ML-r2SCAN with HSE06's shift gives amorphous P38C37Al25 oxide (remark: a learned potential made the glass; this method failed a lab check) an estimated E_Tauc of 7.03 eV.
ML-r2SCAN+rVV10 with HSE06 band edges gives Cu3TaSe4 (100) [P-43m]/HfSe3 (001) [P21/m] a valence-band offset (film minus the substrate) of 0.20 eV.
ML-r²SCAN predicts that Zn2Rh3Ni (space group #65) has an intraband plasma frequency of 4.78 eV.
ML-r2SCAN+rVV10 with HSE06 band edges predicts that the Yb (110) [Fm-3m]/Sc2Zr2O7 (110) [Fd-3m] contact (remark: this method failed a lab check) has a Schottky barrier height for electrons of 0.56 eV.
ML-HSE gives amorphous Si49Y47Ti4 oxynitride with 15% N (remark: a learned potential made the glass) an estimated bandgap energy with band tails included of 4.14 eV.
ML-r²SCAN predicts that the (10-11) surface of Sr3Ni2Sn7 (space group P-6m2) has a surface energy γ of 0.65 J/m^2.
ML-r²SCAN predicts that melt-quenched amorphous Ta0.42Al0.42Si0.16O2 (remark: a learned potential made the glass) has a formation energy per atom (ΔEf) of -3.01 eV/atom.
ML-r2SCAN+rVV10 with HSE06 band edges gives monolayer α-In2Se3 (octahedral In down) on Cu(100) (remark: this method failed a lab check) a Schottky barrier height for electrons of -0.44 eV.
ML-r²SCAN gives melt-quenched amorphous Ca0.14Zr0.08Si0.13N0.65 (remark: a learned potential made the glass) a formation energy per atom (E_form) of -1.20 eV/atom.
ML-HSE06 + SOC gives the Ga0.8125In0.1875Sb–Ga0.5In0.5Sb heterointerface on a (110) ZnS0.25Te0.75 substrate (remark: this method failed a lab check) a conduction-band offset (second layer minus the first layer) of -0.14 eV.
ML-r2SCAN+rVV10 predicts that Zr2Zn3Cd3S10 (space group P4/m) (remark: without LO-TO splitting) has a highest Γ-point phonon frequency of 378 1/cm.
ML-r²SCAN predicts that Au4Pd5Cu4Sc3Zr3 (space group #1) has an intraband plasma frequency of 3.28 eV.
ML-r²SCAN gives the (012) surface of Zn3(OH)2F4 (space group Pnnm) (from the bulk band edges) an ionization energy of 7.50 eV.
ML-r²SCAN gives a NbLiO3(11-20) slab (space group #161) a surface energy γ of 1.18 J/m^2.
ML-r²SCAN predicts that a NiGe6(01-11) slab (space group #164) has a surface energy γ of 0.92 J/m^2.
ML-r2SCAN+rVV10 predicts that the K2Se3 (110) [Cmc21]/LaBO3 (011) [Pnma] interface (remark: this method failed a lab check) has an ideal work of separation (W_sep) of 0.53 J/m^2.
ML-r2SCAN+rVV10 predicts that melt-quenched amorphous Ge0.14Si0.48Te0.38 (remark: a learned potential made the glass) has a formation energy per atom (E_form) of 0.11 eV/atom.
ML-HSE06+D3 gives ZnGa2SiN4 (space group Pmn21) an estimated VBM–CBM gap of 4.16 eV.
ML-r²SCAN predicts that Zn2Ag2SiO5 (space group #173) has an electron effective mass m* of 0.37 m0.
ML-r2SCAN+rVV10 predicts that Dy4Te5W5O26 (space group #2) has a valence-band hole effective mass of 5.4 m0.
ML-r²SCAN gives a ScRa2H6(331) slab (space group #225) an E_vac − EF of 1.92 eV.
ML-HSE predicts that a Sn(Ta) center in Ge2TaO6 (space group #5) (remark: further charges may be stable) has a (1+/0) charge transition level above the VBM of 0.98 eV.
ML-r2SCAN with HSE06 band edges gives a Zr(Ba) center in BaCa2C2O6F2 (space group #63) (growth conditions giving the lowest defect formation energy) (remark: further charges may be stable) a defect formation energy with EF halfway between the VBM and CBM of 2.40 eV.
ML-r²SCAN predicts that V3Na5GeO12 (space group #45) has a high-frequency dielectric constant ε∞ of 3.10.